Q: What does ML-r2SCAN with HSE06 band edges give for Co(Al) in trigonal YAl₂Ag₃S₆ (P3̄c1, No. 165) (remark: further charges may be stable)?
A: The transition level above valence band (0/-1) is 0.81 eV.